Estimated by a model fitted to DFT

According to surrogate r2SCAN+rVV10, Fe4N(100) on an IrO2(100) substrate has an ideal work of separation of 4.9 J m⁻².

According to surrogate r2SCAN+rVV10, PdGe(111) on a hexagonal NbN(10-10) substrate has an ideal work of separation of 1.4 J m⁻².

At the surrogate r2SCAN+rVV10 level, Ta4AlC3(0001) on a Si(100) substrate (remark: this method failed a lab check: work of separation) shows an ideal work of separation of 3.9 J m⁻².

At the surrogate r2SCAN+rVV10 level, TiGe2(001) on a TiAlN2(110) [rock salt (100)] substrate shows an ideal work of separation of 1.6 J m⁻².

According to surrogate r2SCAN+rVV10, TiN(100) on a Ni3Se2(10-11) substrate has an ideal work of separation of 1.3 J m⁻².

According to surrogate r2SCAN+rVV10, Pd3Sn(100) on a Ni3Si(100) substrate has an ideal work of separation of 4.3 J m⁻².

According to surrogate r2SCAN+rVV10, hexagonal Co(0001) on a MgSe2(100) substrate (remark: this method failed a lab check: work of separation) has an ideal work of separation of 1.6 J m⁻².

At the surrogate r2SCAN+rVV10 level, V3Si(110) on a TiSe(10-10) substrate shows an ideal work of separation of 3.1 J m⁻².